At the ML-r2SCAN meta-GGA level, a neutral selenium vacancy in Nb2Ge3Se8 (Pbam) (Se-rich chemical potentials) shows a ΔE_f of 1.87 eV. According to ML-r²SCAN+rVV10, a neutral oxygen vacancy in Cu3MoO6 (P-1) (O-rich chemical potentials) has a ΔE_f of 2.35 eV. According to ML-r2SCAN meta-GGA, a neutral Sr vacancy in Sr2Ge (Pnma) (Sr-rich) has a ΔE_f of 2.32 eV. At the ML-r²SCAN+rVV10 level, a neutral S vacancy in B5GaS8 (C2) (S-rich) shows a ΔE_f of 2.92 eV. According to ML-r²SCAN+rVV10, a neutral oxygen vacancy in Sn2In2O5 (P3m1) (O-rich chemical potentials) has a ΔE_f of 3.37 eV. According to ML-r²SCAN+rVV10, a neutral tellurium vacancy in Hf3In2Ni3Te4S6 (R3) (Te-rich chemical potentials) has a ΔE_f of 1.87 eV. At the ML-r2SCAN meta-GGA level, a neutral palladium vacancy in Ca4PdAl (F-43m) (Pd-rich chemical potentials) shows a ΔE_f of 1.97 eV. At the ML-r2SCAN meta-GGA level, a neutral boron vacancy in Ru2RhB6 (Pbam) (B-rich chemical potentials) shows a ΔE_f of 0.25 eV. At the ML-r2SCAN meta-GGA level, a neutral germanium vacancy in Fe2BeGe (I4/mmm) (Ge-rich chemical potentials) shows a ΔE_f of 1.61 eV. According to ML-r²SCAN+rVV10, a neutral arsenic vacancy in GaAlAs2 (P-4m2) (As-rich chemical potentials) has a ΔE_f of 4.27 eV. According to ML-r²SCAN+U, a neutral O vacancy in Mg2Ni11O13 (Immm) (O-rich) has a ΔE_f of 4.72 eV. According to ML-r2SCAN meta-GGA, a neutral niobium vacancy in TaNb2Mo2 (I4/mmm) (Nb-rich chemical potentials) has a ΔE_f of 3.54 eV. At the ML-r2SCAN meta-GGA level, a neutral tungsten vacancy in W2Zn (Cmme) (W-rich chemical potentials) shows a ΔE_f of 2.63 eV. At the ML-r2SCAN meta-GGA level, a neutral Zr vacancy in Mg2ZrO4 (Imma) (Zr-rich) shows a ΔE_f of 16.04 eV. According to ML-r2SCAN meta-GGA, a neutral calcium vacancy in Ca4Te2N (I41/amd) (Ca-rich chemical potentials) has a ΔE_f of 0.43 eV. According to ML-r²SCAN+U, a neutral oxygen vacancy in CaFe4BiAs3O16 (P21/m) (O-rich chemical potentials) has a ΔE_f of 2.20 eV. At the ML-r²SCAN+rVV10 level, a neutral Th vacancy in Th8Ni3HoSe4 (R-3m) (Th-rich) shows a ΔE_f of 2.38 eV. According to ML-r2SCAN meta-GGA, a neutral oxygen vacancy in SrLaHfIrO6 (Pc) (O-rich chemical potentials) has a ΔE_f of 4.54 eV. According to ML-r2SCAN meta-GGA, a neutral hydrogen vacancy in Fr2SbH (Pnma) (H-rich chemical potentials) has a ΔE_f of 0.74 eV. According to ML-r2SCAN meta-GGA, a neutral manganese vacancy in Na2La2Mn34Zn5Ag5 (P4mm) (Mn-rich chemical potentials) has a ΔE_f of 0.64 eV. At the ML-r2SCAN meta-GGA level, a neutral bromine vacancy in HgCd3P2Br2 (Pmma) (Br-rich chemical potentials) shows a ΔE_f of 2.50 eV. At the ML-r²SCAN+rVV10 level, a neutral sulfur vacancy in Y4Zr2Se5S5 (C2/m) (S-rich chemical potentials) shows a ΔE_f of 4.39 eV. According to ML-r2SCAN meta-GGA, a neutral gold vacancy in Ti2SbAu (P4/nmm) (Au-rich chemical potentials) has a ΔE_f of 1.07 eV. At the ML-r²SCAN+U level, a neutral oxygen vacancy in Ti22Nb2O49 (Pm) (O-rich chemical potentials) shows a ΔE_f of 1.39 eV. According to ML-HSE06 hybrid DFT, a neutral oxygen vacancy in AlB4O6N (F-43m) (O-rich chemical potentials) has a ΔE_f of 6.80 eV. At the ML-r²SCAN+rVV10 level, a neutral cesium vacancy in anti-PbCl2-type Cs2Se (Cs-rich chemical potentials) shows a ΔE_f of 2.54 eV. According to ML-r2SCAN meta-GGA, a neutral Sc vacancy in Sc6IrSe2 (P-62m) (Sc-rich) has a ΔE_f of 1.18 eV. At the ML-r²SCAN+rVV10 level, a neutral oxygen vacancy in GaTiAsO6 (P42nm) (O-rich chemical potentials) shows a ΔE_f of 3.55 eV. According to ML-r2SCAN meta-GGA, a neutral O vacancy in Pb4LuSb3O13 (R3m) (O-rich) has a ΔE_f of 2.65 eV. According to ML-r2SCAN meta-GGA, a neutral O vacancy in AlCrO3 (C2/m) (O-rich) has a ΔE_f of 5.70 eV. At the ML-r²SCAN+rVV10 level, a neutral phosphorus vacancy in LaSnP (Cmcm) (P-rich chemical potentials) shows a ΔE_f of 2.12 eV. At the ML-r²SCAN+rVV10 level, a neutral indium vacancy in In5Sb3Te3 (Pmm2) (In-rich chemical potentials) shows a ΔE_f of 1.81 eV.